Calculated results with some random noise added

approximate r2SCAN run on zinc-blende GaAs, -3 state of Ga-site Sc with an adjacent Ga vacancy finished: migration barrier (in all three dimensions) = 2.16 eV
approximate HSE06 run on wurtzite GaN, manganese substituting for gallium beside a Li_Ga substitution finished: binding energy at E_F = the valence band's top = 0.8 eV
approximate HSE06 run on zinc-blende CdTe, P on the Te site paired with a Te vacancy [+1] finished: rate-limiting migration barrier (in all three dimensions) = 2.51 eV
approximate HSE06 run on quartz (SiO2) [P3221], S at a site normally held by O and the Li_i defect side by side (remark: the host may rearrange around S_O–Li_i(-1); the host may rearrange around Li_i(-1)) finished: binding energy (positive if they attract) (S_O(0) + Li_i(-1) → S_O–Li_i(-1)) = 0.52 eV